ML estimates (not first-principles results):

| compound | method | remark | predicted Tauc gap [eV] |
|---|---|---|---|
| amorphous Zr₀.₂₇Sn₀.₂₆In₀.₂₄Ga₀.₂₃O₁.₇₆₅ | ML-r²SCAN with HSE06's shift | a learned potential made the glass; this method failed a lab check | 3.35 |
| amorphous Al14As9Se77 | ML-r²SCAN with HSE06's shift | a learned potential made the glass; this method failed a lab check | 1.49 |
| amorphous Hf₀.₉₇Ti₀.₀₃O₂ | ML-r²SCAN with HSE06's shift | a learned potential made the glass; this method failed a lab check | 4.88 |
| amorphous As10Ga5S85 | ML-r²SCAN with HSE06's shift | a learned potential made the glass; this method failed a lab check | 2.18 |
| amorphous Ge₄₃Sb₁₆Te₄₁ | ML-r²SCAN with HSE06's shift | a learned potential made the glass; this method failed a lab check | 0.35 |
| amorphous Nb₀.₅₉Si₀.₃₃La₀.₀₈O₂.₂₅₅ | ML-r²SCAN with HSE06's shift | a learned potential made the glass; this method failed a lab check | 4.41 |
| amorphous Ca₁₆S₂₀Te₆₄ | ML-r²SCAN with HSE06's shift | a learned potential made the glass; this method failed a lab check | 0.81 |
| amorphous Ga73Al19Ge8 oxide | ML-r²SCAN with HSE06's shift | a learned potential made the glass; this method failed a lab check | 3.63 |
| amorphous Nb₀.₈₁Ga₀.₁₉O₂.₃₁ | ML-r²SCAN with HSE06's shift | a learned potential made the glass; this method failed a lab check | 4.24 |
| amorphous As₂Sb₁₃Se₈₅ | ML-r²SCAN with HSE06's shift | a learned potential made the glass; this method failed a lab check | 1.29 |
| amorphous Al₀.₇₇Ta₀.₁₉Zr₀.₀₄O₁.₇₁ | ML-r²SCAN with HSE06's shift | a learned potential made the glass; this method failed a lab check | 5.09 |
| amorphous Bi62Mo38 oxide | ML-r²SCAN with HSE06's shift | a learned potential made the glass; this method failed a lab check | 3.57 |
| amorphous In₇Se₈₈Si₅ | ML-r²SCAN with HSE06's shift | a learned potential made the glass; this method failed a lab check | 1.40 |
| amorphous Zr84Si12Mg4 oxide | ML-r²SCAN with HSE06's shift | a learned potential made the glass; this method failed a lab check | 5.19 |
| amorphous Ge₄Se₁₆Te₈₀ | ML-r²SCAN with HSE06's shift | a learned potential made the glass; this method failed a lab check | 0.56 |
| amorphous Ta₀.₉₂La₀.₀₈OxNy (N/(N+O) = 0.39) | ML-r²SCAN with HSE06's shift | a learned potential made the glass; this method failed a lab check | 3.34 |
| amorphous Si₀.₇₁Al₀.₂₉OxNy (N/(N+O) = 0.48) | ML-r²SCAN with HSE06's shift | a learned potential made the glass; this method failed a lab check | 5.22 |
| amorphous Si₀.₇Zr₀.₁₈Ti₀.₁₂OxNy (N/(N+O) = 0.82) | ML-r²SCAN with HSE06's shift | a learned potential made the glass; this method failed a lab check | 3.25 |
| amorphous Si42B38Y20 oxynitride with 20% N | ML-r²SCAN with HSE06's shift | a learned potential made the glass; this method failed a lab check | 5.35 |
| amorphous Bi₀.₈₈Ca₀.₁₂OxNy (N/(N+O) = 0.41) | ML-r²SCAN with HSE06's shift | a learned potential made the glass; this method failed a lab check | 2.13 |
| amorphous Al53Si47 oxynitride with 29% N | ML-r²SCAN with HSE06's shift | a learned potential made the glass; this method failed a lab check | 5.36 |
| amorphous Se₄₁Si₅₉ | ML-r²SCAN with HSE06's shift | a learned potential made the glass; this method failed a lab check | 1.76 |
| amorphous Si53La40Ti7 oxide | ML-r²SCAN with HSE06's shift | a learned potential made the glass; this method failed a lab check | 4.90 |
| amorphous Si₀.₇₉B₀.₁₂Zn₀.₀₉O₁.₈₅ | ML-r²SCAN with HSE06's shift | a learned potential made the glass; this method failed a lab check | 6.31 |
| amorphous As₃₅Ge₃₉Se₂₆ | ML-r²SCAN with HSE06's shift | a learned potential made the glass; this method failed a lab check | 0.73 |
| amorphous S₁₃Sn₃₀Te₂₆W₃₁ | ML-r²SCAN with HSE06's shift | a learned potential made the glass; this method failed a lab check | 1.19 |
| amorphous Si65Mg19Ni16 oxynitride with 45% N | ML-r²SCAN with HSE06's shift | a learned potential made the glass; this method failed a lab check | 4.14 |
| amorphous Zn₀.₃₃Ge₀.₂₅Ga₀.₂₄Si₀.₁₈O₁.₅₅ | ML-r²SCAN with HSE06's shift | a learned potential made the glass; this method failed a lab check | 3.72 |
| amorphous As₃₃Ge₆Sb₈Se₅₃ | ML-r²SCAN with HSE06's shift | a learned potential made the glass; this method failed a lab check | 1.46 |
| amorphous Zr61Ga39 oxide | ML-r²SCAN with HSE06's shift | a learned potential made the glass; this method failed a lab check | 5.09 |
| amorphous Si₀.₈₈Ti₀.₁₂OxNy (N/(N+O) = 0.32) | ML-r²SCAN with HSE06's shift | a learned potential made the glass; this method failed a lab check | 3.73 |
| amorphous Nb₀.₉₁Al₀.₀₉O₂.₄₁ | ML-r²SCAN with HSE06's shift | a learned potential made the glass; this method failed a lab check | 4.18 |